Output of a DFT surrogate for real and hypothetical materials:

Compound  Space group  Functional  Remark  Estimated E_g [eV]
FrCuF3  C2/c  ML-HSE06  -  4.57
orthorhombic CrF7W  Pca21, #29  ML-HSE06  -  1.82
triclinic C16H13ClO3  P-1, #2  ML-HSE06  -  3.57
Dy2SF4  R-3m  ML-GW (G0W0@HSE06)  4f levels left out  6.35